Here we consider CGe, which has an ML-estimated elastic constant C12 of 116 GPa. The room-temperature ML-estimated elastic constant C12 for CoGaHg2 (Fm-3m) is approximately 39.4 GPa.